Estimates for ideal, clean interfaces

1. CuAu(101)/rutile-type SnO2(110) interface: surrogate r²SCAN+rVV10 (remark: this method failed a lab check: a work of adhesion's change between two substrates) work of separation 1.42 J/m²
2. tetragonal YSi2(103) covered by CsCl-type PrHg(111): surrogate r²SCAN+rVV10 work of separation 1.98 J/m²